Compound & Symmetry & Case & Functional & Remark & Result \\
\hline
orthorhombic La₃HgO₂ & Immm, No. 71 & - & ML-r2SCAN & - & average linear thermal expansivity at room temperature 10.9 ppm/°C \\
Ta₅₅Si₂₆La₁₉ metallic glass & - & - & ML-r2SCAN & a learned potential made the glass & ΔEf -0.17 eV per atom \\
HfHg2Te3Pb6S5 & P21 & (10-1) surface & ML-r2SCAN & - & IP 4.64 eV \\
orthorhombic Zr₃TaNi₂ & Fmm2, No. 42 & - & ML-r2SCAN & - & shear modulus 30.7 GPa \\